Approximate values from a learned model for materials that may not exist:

Y2RuIrIn (Imm2) | ML-r²SCAN | plasma frequency: 3.6 eV
Ta4Nb8Re3N6 (Imm2) | ML-r²SCAN | plasma frequency: 3.7 eV
Ti4ZnAl3 (P4/mmm) | ML-r²SCAN | plasma frequency: 3.8 eV
Ca4NSe2 (I4/mmm) | ML-r2SCAN+rVV10 | plasma frequency: 2.6 eV
Sc3Ir2Ga9 (Immm) | ML-r²SCAN | plasma frequency: 3.1 eV
CaYPd2Sb2 (P-3m1) | ML-r²SCAN | plasma frequency: 3.7 eV
Ca5ZnAu4 (P4/mmm) | ML-r²SCAN | plasma frequency: 6.1 eV
Hf3NiSi3 (C2/m) | ML-r²SCAN | plasma frequency: 2.5 eV
La2Mg5Si2Rh3 (Immm) | ML-r²SCAN | plasma frequency: 3.3 eV
Hf2Fe7 (Fmmm) | ML-r²SCAN | plasma frequency: 3.5 eV
Y2Pd3GaSi4 (P-4m2) | ML-r²SCAN | plasma frequency: 4.5 eV
SmMgSi (P63/mmc) | ML-r²SCAN | plasma frequency: 3.3 eV
Sr2Ir4GaSn3 (P-4m2) | ML-r²SCAN | plasma frequency: 3.7 eV
ordered RaSn0.6Ge0.4As2 (P3m1) | ML-r2SCAN+rVV10 | plasma frequency: 0.6 eV
Ce4FePt2 (R-3m) | ML-r²SCAN | plasma frequency: 2.3 eV
Mg3Bi5 (I4/mmm) | ML-r²SCAN | plasma frequency: 6.1 eV